Estimates only: a machine-learned model predicted what each named method would give, and no value below is a calculation or measurement. Some random noise has been added.

As for a cluster of one B and two Bi substituted next to a vacancy in α-germanium, the vacancy-dopant cluster binding energy (amount by which the neutral cluster lies below all its isolated neutral parts) with ML-HSE06 comes out at 3.4 eV.
Evaluating the total complex binding energy (summed formation energies of the neutral constituents minus that of the neutral cluster) for a dopant-vacancy complex of composition CAs2V in elemental silicon-I with ML-HSE06 gives about 4.14 eV.
If ML-HSE06 is used for the Zn<sub>Ge</sub>–Se<sub>Ge</sub> pair in α-germanium, the resulting E<sub>bind</sub> for neutral defects (positive if bound) is 2.0 eV.
For the carbon–scandium complex (C$_{i}$–Sc$_{Si}$) in zinc-blende Si$_{0.5}$Ge$_{0.5}$ (ordered alloy), ML-HSE06 gives the E$_b$ (isolated defects minus complex) for neutral defects as 1.1 eV.
For a system consisting of the Al_Si–Zr_Si pair in zinc-blende Si0.5Ge0.5 (ordered arrangement of the alloy atoms), the ML-HSE06 complex binding energy (positive means attraction) for neutral defects is 0.36 eV.
Based on ML-HSE06, the binding energy Eb (positive = bound) for neutral pair from neutral constituents for the (Mn_i–Cr_Ge) defect complex in zinc-blende Si0.5Ge0.5 (modeled as an ordered alloy) is estimated at 2.0 eV.
The table lists the ML-HSE06 pairing energy (neutral pair from neutral constituents, energy released on pairing) for the Fe(i)-Sc(i) associate in elemental silicon as about 1.1 eV.
The ML-HSE06 data give the complex binding energy (positive if bound) for neutral pair from neutral constituents for the complex formed by silicon-site vanadium and the ruthenium interstitial in zinc-blende SiGe (F-43m, ordered alloy phase) as 1.1 eV.
The ML-HSE06 prediction for the neutral-interstitial binding energy of a single Pt interstitial bound to a single Ge4V defect in Si is about 3.8 eV.
ML-HSE06 | the Fe_i-P_Si associate in Si | pair binding energy (energy cost of separating the pair) for neutral defects | 0.7 eV
When an extra Mn atom between lattice sites attached to a vacant site bordered by one C in substitutional positions in α-germanium is treated with ML-HSE06, the interstitial detachment energy (cost of moving the added interstitial far from the cluster, all species neutral) is 4.30 eV.
Modelling the N–B complex (N_{Si}–B_{Si}) in zinc-blende SiGe (F-43m, #216, ordered alloy) with ML-HSE06, one finds that the binding energy (positive if they attract) (between neutral defects) is 1.08 eV.
Applied to Cd on Ge's site next to interstitial S in zinc-blende SiGe (F-43m, an ordered alloy), ML-HSE06 gives the binding energy (positive if they attract) (between neutral defects) as 1.3 eV.
The E_bind (positive if bound) for neutral pair from neutral constituents for a Pt_Ge-Cr_i pair in zincblende GeSi (ordered arrangement of the alloy atoms), according to ML-HSE06, is 1.8 eV.
